Surrogate-model predictions

estimated hybrid DFT (HSE06) gives vanadium substituting for silicon adjacent to zirconium substituting for carbon in 4H-carborundum (remark: shallow levels aren't counted) a (1+/2+) defect level above the top of the valence band of 0.7 eV.
ML-HSE06 predicts that a complex of an yttrium atom occupying a hafnium site and a chromium interstitial in monoclinic HfO2 has a binding energy (positive if they attract) (Y_Hf(-1) + Cr_i(+1) → Y_Hf–Cr_i(0)) of 0.45 eV.